| crystal | symmetry | functional | imaginary part of the interband dielectric function at 1.25 eV |
|---|---|---|---|
| Sc₂HfPd₉ | P4/mmm, No. 123 | ML-r²SCAN | 5.6 |
| Ca₄Nd₂Zn₃ | C2/m, No. 12 | ML-r²SCAN | 26 |
| Ba₂Sr₂BiSbN | I4mm, No. 107 | ML-r2SCAN+rVV10 | 2.3 |
| Sr₂₅Ni₆As₅Ru₄ | Cm, No. 8 | ML-r²SCAN | 14 |
| HfNiCrPd | Pmmm, No. 47 | ML-r²SCAN | 25 |
| Zr₂V₆Si₈Ir₃Ru | Pm, No. 6 | ML-r²SCAN | 32 |
| AlSiSe₂ | I4/mcm, No. 140 | ML-r2SCAN+rVV10 | 1.5 |
| Zr₁₂Ti₂SiTe₁₅ | Pnma, No. 62 | ML-r2SCAN+rVV10 | 18 |
| Ca₂P₅Zn₂Cu | P4/mbm, No. 127 | ML-r²SCAN | 8 |
| Ca₂NiCu₂ | Immm, No. 71 | ML-r²SCAN | 20 |
| SrPdIrGe₂ | P4/nmm, No. 129 | ML-r²SCAN | 29 |
| ZrCo₂Al₃ | Cmcm, No. 63 | ML-r²SCAN | 27 |
| In₂Cu₃Ni₃TeC₆ | C2/m, No. 12 | ML-r²SCAN | 17 |
| Y10Zn5Co2Ni2Ir3Ru3 | P-1 | ML-r²SCAN | 33 |
| Y₂Au₃Ag₂ | Cmcm, No. 63 | ML-r²SCAN | 28 |
| Sc2Rh2In3Ti | Cm | ML-r²SCAN | 29 |
| BaAlGe | Cmcm, No. 63 | ML-r²SCAN | 10 |
| ZnInMg | C2/m | ML-r²SCAN | 45 |
| YSiGe₁₀Ir₂O | P4mm, No. 99 | ML-r²SCAN | 24 |
| AlCa₄Si₃ | P4/mmm, No. 123 | ML-r²SCAN | 10 |
| Sn₆As₃TeSe₂ | C2/m, No. 12 | ML-r²SCAN | 15 |
| Sc8Bi5Sb5PdPt | P31m | ML-r²SCAN | 19 |
| BaAlAg₄Pd | Pm3̄m, No. 221 | ML-r²SCAN | 21 |
| Ba₅Sr₁₅Ni₈As₄ | Pm, No. 6 | ML-r²SCAN | 13 |